Approximate values from a learned model (not first-principles results):

rutile IrO$_{2}$(110) contact on zinc-blende ZnTe(100), fit 2 | ML-r2SCAN+rVV10 with HSE06 band edges (remark: this method failed a lab check) | Φ$_{Bn}$ 1.66 eV
K0.5Ag0.5SbO3/KTa0.5Sb0.5O3 on KTa0.25Nb0.75O3(001) | an ML model of a dielectric-dependent hybrid+SOC (remark: this method failed a lab check) | conduction band offset ΔE$_{c}$ (positive if lower in the first layer) 3.04 eV
BrSiS(110) surface in Pmn2$_{1}$, #31 | ML-DFT (r2SCAN) | surface energy per unit area 0.04 J m⁻²
ZnIr$_{2}$Cr(100) surface in P4/mmm, #123 | ML-DFT (r2SCAN) | workfunction 4.37 eV
amorphous SiO$_{2}$/HfO$_{2}$ gate stack with 10.9×10¹⁴ cations/cm² in its BeO_x dipole layer | ML-DFT (r2SCAN) (remark: a learned potential made the glass; this method failed a lab check; the HfO2 is largely crystalline) | gate threshold voltage shift 0.054 V
FeAgO$_{2}$ in R$\bar{3}$m, #166, vacant oxygen site | ML-DD-RSH-CAM (remark: further charges may be stable) | trap level E$_{t}$ − E$_{v}$ (0/+) 1.65 eV
CrLiO$_{2}$ in R$\bar{3}$m, #166 | ML-DFT (r2SCAN) (remark: without LO-TO splitting) | highest phonon wavenumber at q = 0 (without LO–TO splitting) 602 1/cm
CsNa2PS4 in I-42m, interstitial Na | ML-DD-RSH-CAM (remark: further charges may be stable) | trap level E$_{t}$ − E$_{v}$ (0/+) 4.38 eV
tetragonal Pt$_{3}$Ge(101) on top of cubic CaF$_{2}$(111) | ML-r2SCAN+rVV10 (remark: this method failed a lab check) | ideal work of separation 0.50 J m⁻²
YCoO$_{4}$·H$_{2}$O(010) surface in P$\bar{1}$, #2, from the bulk band edges | ML-hybrid DFT (HSE06) | ionization potential 7.24 eV
TcNa$_{4}$H$_{5}$ in I4/m, #87 | ML-DFT (r2SCAN) | predicted electronic band gap 1.40 eV
GaN/a-Ti$_{0.9}$Nd$_{0.1}$O$_{1.95}$ interface | ML-r2SCAN with hybrid band edges (remark: a learned potential made the glass; this method failed a lab check; 4f levels left out) | conduction band offset ΔE$_{c}$ (positive if lower in the semiconductor) 0.68 eV
amorphous Ti–P–Al–O (17.6 at.% Ti, 12.6 at.% P, 1.3 at.% Al and 68.6 at.% O) | ML-r2SCAN+rVV10 (remark: a learned potential made the glass) | tensile modulus 77 GPa
IrSb2 in C2/m | ML-PBEsol+SOC | room-temperature resistivity 42.9 μΩ-cm
CdZnNa$_{2}$Rb$_{2}$Te$_{2}$Se$_{2}$ in I$\bar{4}$m2, #119 | ML-DFT (r2SCAN) | electronic dielectric permittivity ε$_{el}$ (r2SCAN meta-GGA) 4.99
CdS/Zn$_{0.5625}$Cd$_{0.3125}$Mg$_{0.125}$Se heterostructure, (001) orientation, at the in-plane lattice constant of MgS | ML-HSE06+SOC (remark: this method failed a lab check) | valence band offset ΔE$_{v}$ (positive if lower in the second layer) -0.55 eV
Ti$_{3}$Bi$_{2}$La$_{2}$O$_{12}$(100) surface in Aea2, #41, from the bulk band edges | ML-DFT (r2SCAN) | ionization potential 5.97 eV
MnTa$_{7}$C$_{8}$(100) surface in Fm$\bar{3}$m, #225 | ML-DFT (r2SCAN) | surface energy per unit area 1.63 J m⁻²
amorphous Sb oxide | ML-r2SCAN with HSE06's shift (remark: a learned potential made the glass; this method failed a lab check) | predicted Tauc gap 2.97 eV
1L-PdSe$_{2}$ supported on Ag(110) | ML-r2SCAN+rVV10 with HSE06 band edges (remark: this method failed a lab check) | Φ$_{Bn}$ 0.69 eV
RbLiScCl5 in C2/c | ML-r2SCAN+rVV10 | electron effective mass 3.0 m_e
Na$_{5}$SbO$_{5}$ in C2/m, #12 | ML-DFT (r2SCAN) | static dielectric constant ε$_{0}$ 8.0
ordered Hf$_{0.75}$Zr$_{0.25}$N in P6$_{3}$/mmc, #194 | ML-DFT (r2SCAN) | formation energy per atom -1.91 eV atom⁻¹
rhombohedral NaHF$_{2}$(01$\bar{1}$2)/tetragonal InGaSb$_{2}$(100) [zincblende (110)] | ML-r2SCAN+rVV10 with HSE06 band edges | valence band offset ΔE$_{v}$ (positive if lower in the substrate) -6.29 eV
β-AlIn$_{x}$Ga$_{1-x}$O$_{3}$ (x = 0.25)/β-Ga$_{2}$O$_{3}$ heterostructure, (010) orientation, at the in-plane lattice constant of β-Al$_{0.75}$In$_{0.25}$GaO$_{3}$ | an ML model of a dielectric-dependent hybrid+SOC (remark: this method failed a lab check) | conduction band offset ΔE$_{c}$ (positive if lower in the first layer) -0.62 eV
1L-HfS$_{2}$ supported on Bi(01$\bar{1}$2) | ML-r2SCAN+rVV10 | energy per unit area to separate the interface into unrelaxed slabs 0.34 J m⁻²
La(111)–LaScO$_{3}$(001) interface | ML-r2SCAN+rVV10 with HSE06 band edges | Φ$_{Bn}$ 1.37 eV
Pnma SrCO3(001) on P63mc ZnO(11-20) | ML-r2SCAN+rVV10 with HSE06 band edges | valence band offset ΔE$_{v}$ (positive if lower in the substrate) -0.86 eV
Ta$_{3}$Ge in Pm$\bar{3}$n, #223, Ta_Ge + Ge_Ta antisite pair, charge: 0 | ML-DFT (r2SCAN) | site-exchange energy for two neighboring atoms 0.48 eV
ZrVSi/BeTe(001) interface | ML-DFT (r2SCAN) | interfacial energy 0.40 J m⁻²
amorphous Al55Ga28Mg11Zr6 oxide | ML-r2SCAN+rVV10 (remark: a learned potential made the glass) | volumetric mass density 3.88 g/cm3
TcW$_{4}$C$_{4}$ in I4/m, #87 | ML-DFT (r2SCAN) | shear modulus 187 GPa